Estimates, from a fitted model

ML-estimated compression modulus [GPa]:
Gd1.91Al0.09Ir2O7 is 190
F13K5Zr2 is 30
Cmmm Fe4O8YZn2 is 150
Al0.7Fe0.3O2H is 130
Ba5Ge2O16SeTi2 is 100
NaSrNi2F7 is 71
P4_2/mnm CrPtS4 is 63
Bi5Dy9O5 is 77
Cr0.97Mn0.03 is 160
Ni3O4 is 170
Im-3 Ni4Sb6.88Sn5.12 is 80
AgSr5Zr2 is 23
Ni3Pb2Se7 is 56
CPbV2 is 150
Pd0.85Hg0.15Br2 is 18
BrGeMo is 48
Ni2Mo3C0.2N0.8 is 340
Na5B9O16 is 40
NaIn0.36Sb1.64O4 is 45
HMg is 43
Mn2SiTe4 is 28
Mg2Ge0.74Si0.26 is 54
Au0.5Ni0.5Te2 is 51
Er0.7Nb0.3 is 60